formula; functional; mass density [g/cm^3]
(Al2O3)0.316(MgO)0.566(TiO2)0.118 glass; an ML model of a learned potential; 2.99
As19Sb29Te40Se12 glass; an ML model of a learned potential; 5.65
amorphous As36Sb19S45; an ML model of a learned potential; 3.81
Ga17As34Te13Se36 glass; an ML model of a learned potential; 4.71
Ge4As27Te17Se52 glass; an ML model of a learned potential; 4.50
Ge19As14Se67 glass; an ML model of a learned potential; 3.99
amorphous Ti51Sb28La21 oxide; an ML model of a learned potential; 4.91
Ge63As19Sb18 glass; an ML model of a learned potential; 5.15
Ge41Si9Sb50 glass; an ML model of a learned potential; 5.26
Si0.6Y0.33Al0.07O1.447N0.236 glass; an ML model of a learned potential; 3.46
amorphous As14Si10Se42Te34; an ML model of a learned potential; 4.48
amorphous As78Mg22 oxide; an ML model of a learned potential; 3.49
(SiO2)0.607(Y2O3)0.137(MgO)0.202(La2O3)0.054 glass; an ML model of a learned potential; 3.59
Ga4Ge16Te25S55 glass; an ML model of a learned potential; 3.53
Si0.82La0.18O1.586N0.216 glass; an ML model of a learned potential; 3.13
Si21As36Te14S29 glass; an ML model of a learned potential; 3.24
(Sc2O3)0.739(MgO)0.261 glass; an ML model of a learned potential; 3.78
Y0.38Si0.32Mg0.3O1.357N0.102 glass; an ML model of a learned potential; 3.86
Ga20Si9Se52S19 glass; an ML model of a learned potential; 3.70
amorphous Te69Sc26Ti5 oxide; an ML model of a learned potential; 4.44
Ga22Te39Se39 glass; an ML model of a learned potential; 5.04
amorphous Al50As31Mg19 oxide; an ML model of a learned potential; 3.25
amorphous La46As38Ta11Sc5 oxide; an ML model of a learned potential; 5.47
(TiO2)0.837(Ta2O5)0.163 glass; an ML model of a learned potential; 5.14